Surrogate-model predictions

We ran ML-HSE06 on the As_N–V_N complex, q = +3 in Si3N4 (β-phase) and found that its migration enthalpy is 3.92 eV. We ran surrogate r2SCAN on hydrogen migration by the interstitial mechanism in ZnO (space group P63mc) (wurtzite, charge -1) and found that its migration barrier is 1.02 eV. We ran estimated r2SCAN on interstitially diffusing Co [+1] in SiC (3C) and found that its migration enthalpy is 2.77 eV. When Cr atom at an interstitial site with charge +2 in GeO2 (space group P42/mnm) (rutile) is calculated with ML-predicted r2SCAN, the rate-limiting migration barrier is 0.9 eV. When migration of interstitial In in CdTe (space group F-43m) (zinc-blende, charge +3) is calculated with ML-HSE06, the migration enthalpy is 1.08 eV. We ran ML-estimated r2SCAN on Zr on the B site paired with a B vacancy, q = -2 in zinc-blende BAs and found that its migration barrier is 3.78 eV. We ran ML-predicted r2SCAN on C_i with charge -2 in zinc-blende ZnTe and found that its energy barrier for diffusion (excluding formation) is 0.81 eV. When mobile interstitial Ta in charge state +2 in AlAs (zinc-blende) is calculated with ML-estimated r2SCAN, the migration enthalpy is 1.9 eV. We ran ML-r2SCAN on C on interstitial sites in charge state +2 in GaAs (zinc-blende) and found that its migration enthalpy is 0.96 eV. We ran estimated HSE06 on interstitial I [-1] in monoclinic ZrO2 and found that its migration barrier is 1.7 eV. We ran estimated HSE06 on the +3 state of interstitial Al atoms in Cu2O (cuprite) and found that its long-range migration barrier is 0.77 eV. When As migration by the vacancy mechanism in C (space group Fd-3m) (diamond-cubic, on C's site, paired with a vacancy of C, charge -1) is calculated with estimated HSE06, the kinetic barrier to long-range diffusion is 8.65 eV. We ran ML-predicted HSE06 on the -1 state of the interstitial P atom in bulk 2H-WSe2 and found that its energy barrier for diffusion (excluding formation) is 1.14 eV. We ran surrogate r2SCAN on Fe migration by the interstitial mechanism in TiO2 (space group P42/mnm) (rutile, charge +3) and found that its migration barrier is 1.07 eV. We ran ML-estimated r2SCAN on the Zr interstitial in the 0 charge state in GaP (zinc-blende) and found that its rate-limiting migration barrier is 1.57 eV. When the +2 state of interstitial Te in Al2O3 (space group R-3c) (corundum) is calculated with estimated HSE06, the migration barrier is 2.45 eV. When migration of interstitial Pd in ZnSe (space group F-43m) (zinc-blende, charge +2) is calculated with estimated HSE06, the migration barrier is 0.61 eV. We ran ML-predicted r2SCAN on the As interstitial carrying total charge +1 in CaF2 (space group Fm-3m) (fluorite-type) and found that its migration barrier is 1.1 eV. We ran ML-estimated r2SCAN on Be interstitial in the 0 charge state in zinc-blende ZnS and found that its long-range migration barrier is 0.83 eV. When the Cl interstitial with charge +3 in LaAlO3 (rhombohedral) is calculated with surrogate HSE06, the migration energy is 2.11 eV. We ran surrogate r2SCAN meta-GGA on vanadium diffusing interstitially in rutile tin dioxide (space group P42/mnm, No. 136) (q = +5) and found that its migration barrier is 0.69 eV. When Se_O bound to a nearest-neighbour O vacancy, q = +2 in monoclinic HfO2 is calculated with surrogate r2SCAN, the migration energy is 2.73 eV. We ran estimated r2SCAN on N_O + V_O complex [+3] in Ga2O3 (β-phase) and found that its migration barrier is 2.03 eV. When Ag migration by the vacancy mechanism in La2O3 (space group P-3m1) (hexagonal, on La's site, paired with a vacancy of La, charge -5) is calculated with estimated r2SCAN, the kinetic barrier to long-range diffusion is 1.4 eV.